# Learned estimates of DFT results for materials that may not exist

Q: What does ML-r²SCAN give for WTa11TiGe3B14 (Pmmn)?
A: The G is 208 GPa.

Task: estimate the ML-r2SCAN+rVV10 with HSE06 band edges result for a NaHoS2(10-14)/InGa3N4(010) [wurtzite (11-20)] junction (remark: 4f levels left out).
Answer: VBM of NaHoS2 relative to InGa3N4 -0.5 eV

Task: estimate the ML-r²SCAN result for β-Mn-type Re2Mo3C.
Answer: Drude plasma energy ħΩ_p 2.2 eV

Task: estimate the ML-r2SCAN+rVV10 result for the (20-1) facet of C30H22N6 (P-1).
Answer: surface energy 0.1 J m⁻²

Task: estimate the ML-r2SCAN with HSE06 band edges result for the Cu_K defect in CuGd2KS4 (Cmcm) (remark: further charges may be stable).
Answer: ε(0/-1) − Ev 1.9 eV

Task: estimate the ML-r2SCAN with HSE06 band edges result for the V_O defect in HgN2O6 (Pnnm) (remark: further charges may be stable).
Answer: ε(+1/0) − Ev 0.9 eV

Q: What does ML-r²SCAN give for Sr2Mg3Ga (R-3m)?
A: The formation energy per atom is -0.2 eV per atom.

Q: What does ML-HSE give for the V_S defect in Bi4SeS5 (R-3m) (remark: further charges may be stable)?
A: The ε(+1/0) − Ev is 1.1 eV.